These notes report only estimates from a machine-learned model of what the named methods would give, not calculations or measurements. Some random noise has been added.

For reference, the ML-estimated HSE06 binding energy E_b (positive if bound) for neutral defects for arsenic on the oxygen site next to cobalt in an interstitial position in fluorite CeO2 is about 2.0 eV.
Turning to Ru on Zn's site next to interstitial Nb in zinc-blende ZnS (F-43m), the ML-estimated HSE06 binding energy (positive if they attract) (between neutral defects) amounts to 4.33 eV.
ML-estimated r²SCAN predicts the segregation energy per dopant atom for interstitial Co placed at the HfSi2-on-Ge(110) interface (remark: an idealized interface) to be about -3.7 eV.
For Mn on Mo's site next to Zn on Mo's site in 2H-MoS2 (P63/mmc), the ML-estimated HSE06 binding energy (neutral defects, positive means attraction) is 0.62 eV.
The short answer is that the ML-estimated r²SCAN best-site segregation energy for a single Al interstitial at the junction of alpha-FeSi2 and SiGe(100) (remark: an idealized interface) is -2.8 eV.
For Ag on Ge's site next to interstitial Au in zinc-blende SiGe (F-43m, an ordered alloy), the ML-estimated HSE06 association energy (neutral defects, energy released on pairing) is 1.7 eV.
The ML-estimated r²SCAN data give the relaxed work of adhesion for a film of Ir(001) on IrO2(101) with 1.1e15 atoms/cm² of C at the interface (remark: not checked against measurements) as 2.9 J m⁻².
For the vacancy-Hf pair (VGe–HfGe) in zinc-blende SiGe (modeled as an ordered alloy), we find the ML-estimated HSE06 binding energy of the complex for neutral pair from neutral constituents (energy cost of separating the pair) to be about 2.5 eV.
